# Properties predicted by machine learning for real and hypothetical materials (not simulated directly)

1. single-layer TiS3/HfN(100) interface: ML-r2SCAN+rVV10 with HSE06 band edges (remark: this method failed a lab check) ΦBn 0.07 eV
2. single-layer arsenene/Ag(111) interface: ML-r2SCAN+rVV10 with HSE06 band edges (remark: this method failed a lab check) ΦBn 0.52 eV
3. single-layer TiS3/Sn(100) interface: ML-r2SCAN+rVV10 with HSE06 band edges (remark: this method failed a lab check) ΦBn 0.23 eV
4. single-layer ZrNCl/PtTe interface: ML-r2SCAN+rVV10 with HSE06 band edges (remark: this method failed a lab check) ΦBn 0.29 eV
5. single-layer BiOBr/Ni(100) interface: ML-r2SCAN+rVV10 with HSE06 band edges (remark: this method failed a lab check) ΦBn -0.50 eV
6. single-layer α-In2Se3 (octahedral In down)/Co(0001) interface: ML-r2SCAN+rVV10 with HSE06 band edges (remark: this method failed a lab check) ΦBn -0.31 eV
7. single-layer MoS2/Y(0001) interface: ML-r2SCAN+rVV10 with HSE06 band edges (remark: this method failed a lab check) ΦBn 0.53 eV
8. single-layer Bi2Te3/TaN(110) interface: ML-r2SCAN+rVV10 with HSE06 band edges (remark: this method failed a lab check) ΦBn -0.68 eV
9. single-layer arsenene/IrO2(110) interface: ML-r2SCAN+rVV10 with HSE06 band edges (remark: this method failed a lab check) ΦBn 0.66 eV
10. single-layer MoTe2/graphite interface: ML-r2SCAN+rVV10 with HSE06 band edges (remark: this method failed a lab check) ΦBn 0.85 eV
11. single-layer GaS/graphite interface: ML-r2SCAN+rVV10 with HSE06 band edges (remark: this method failed a lab check) ΦBn 0.99 eV
12. single-layer ZrSe2/Hf(0001) interface: ML-r2SCAN+rVV10 with HSE06 band edges (remark: this method failed a lab check) ΦBn 0.36 eV
13. single-layer ZrS2/CoSi2(111) interface: ML-r2SCAN+rVV10 with HSE06 band edges (remark: this method failed a lab check) ΦBn 0.40 eV
14. monolayer MoS2 on RuO2(110): ML-r2SCAN+rVV10 with HSE06 band edges (remark: this method failed a lab check) ΦBn 1.17 eV
15. single-layer ZrS3/Ru(11-20) interface: ML-r2SCAN+rVV10 with HSE06 band edges (remark: this method failed a lab check) ΦBn 0.15 eV
16. single-layer SnSe/Y(0001) interface: ML-r2SCAN+rVV10 with HSE06 band edges (remark: this method failed a lab check) ΦBn 0.71 eV
17. monolayer PdS2 on VN(100): ML-r2SCAN+rVV10 with HSE06 band edges (remark: this method failed a lab check) ΦBn 0.43 eV
18. single-layer WS2/NbC(100) interface: ML-r2SCAN+rVV10 with HSE06 band edges (remark: this method failed a lab check) ΦBn 0.23 eV
19. monolayer SnSe2 on NbSe2: ML-r2SCAN+rVV10 with HSE06 band edges (remark: this method failed a lab check) ΦBn 0.61 eV
20. single-layer SnS2/HfSiS interface: ML-r2SCAN+rVV10 with HSE06 band edges (remark: this method failed a lab check) ΦBn 0.25 eV
21. monolayer arsenene on Y(0001): ML-r2SCAN+rVV10 with HSE06 band edges (remark: this method failed a lab check) ΦBn 1.11 eV
22. monolayer WSe2 on 1T-TaSe2: ML-r2SCAN+rVV10 with HSE06 band edges (remark: this method failed a lab check) ΦBn 1.43 eV
23. monolayer MoSSe (S side down) on Nb2CS2: ML-r2SCAN+rVV10 with HSE06 band edges (remark: this method failed a lab check) ΦBn 1.20 eV
24. single-layer WSi2N4/PdTe2 interface: ML-r2SCAN+rVV10 with HSE06 band edges (remark: this method failed a lab check) ΦBn 1.73 eV
25. monolayer α-In2Se3 (octahedral In down) on Cu(100): ML-r2SCAN+rVV10 with HSE06 band edges (remark: this method failed a lab check) ΦBn -0.44 eV
26. single-layer PtSe2/Cd(10-10) interface: ML-r2SCAN+rVV10 with HSE06 band edges (remark: this method failed a lab check) ΦBn 0.68 eV
27. single-layer α-In2Se3 (octahedral In down)/Ca2N interface: ML-r2SCAN+rVV10 with HSE06 band edges (remark: this method failed a lab check) ΦBn -0.22 eV
28. single-layer BiOBr/Y(0001) interface: ML-r2SCAN+rVV10 with HSE06 band edges (remark: this method failed a lab check) ΦBn -0.71 eV
29. single-layer PdS2/Ag(111) interface: ML-r2SCAN+rVV10 with HSE06 band edges (remark: this method failed a lab check) ΦBn 0.44 eV
30. single-layer PtSe2/VN(100) interface: ML-r2SCAN+rVV10 with HSE06 band edges (remark: this method failed a lab check) ΦBn 0.52 eV
31. single-layer Bi2Te3/As(0001) interface: ML-r2SCAN+rVV10 with HSE06 band edges (remark: this method failed a lab check) ΦBn -0.57 eV
32. monolayer ZrSe3 on Nb2CS2: ML-r2SCAN+rVV10 with HSE06 band edges (remark: this method failed a lab check) ΦBn 0.94 eV